# Estimates from a network trained on simulations for possibly hypothetical materials (not simulated directly)

ML-r²SCAN+rVV10 run on Sc2AsTe (Pbcm, no. 57) finished: Drude plasma energy ħΩ_p = 2.9 eV
ML-r²SCAN+rVV10 with HSE06 band edges run on GaPO4(01−12)–Nb(110) interface finished: Schottky barrier to the conduction band = 2.3 eV